Properties predicted by machine learning for known or invented materials

We ran ML-r²SCAN+rVV10 on c-BN(100) on top of RbSmS$_2$(10-11) and found that its interface dipole is 2.17 eV.

We ran ML-r²SCAN+rVV10 on LiCl(100) on top of CdAs$_2$O$_6$(10-10) and found that its interface dipole is -0.61 eV.

We ran ML-r²SCAN+rVV10 on Cr$_2$AlC(0001) on top of trigonal GeO$_2$(10-10) and found that its interface dipole is -0.87 eV.

When R-3m TlSbTe2(0001) on I-42d AgGaSe2(110) is calculated with ML-r²SCAN+rVV10, the interface dipole is -1.02 eV.

When GaGeTe(0001) on top of SrZn$_2$P$_2$(0001) is calculated with ML-r²SCAN+rVV10, the interface dipole is -0.52 eV.

When Zn$_3$P$_2$(100) on top of Rb$_2$S(110) is calculated with ML-r²SCAN+rVV10, the interface dipole is 2.88 eV.

We ran ML-r²SCAN+rVV10 on SiO$_2$(101) (P4$_3$2$_1$2) on top of La$_2$Hf$_2$O$_7$(110) and found that its interface dipole is 2.55 eV.

We ran ML-r²SCAN+rVV10 on NaI(100) on top of YSF(0001) and found that its interface dipole is -1.01 eV.